{"formula": "SrZr0.75Sn0.25O3/NaTaO3 on SrTiO3(001)", "xc": "an ML model of a dielectric-dependent hybrid + spin-orbit coupling", "remark": "this method failed a lab check", "electron barrier from the first layer into the second [eV]": -1.9}
{"formula": "a-Ga8As8Sb13S71 (at.%)", "xc": "ML-r2SCAN+D3", "remark": "a learned potential made the glass", "formation energy [eV/atom]": -0.2}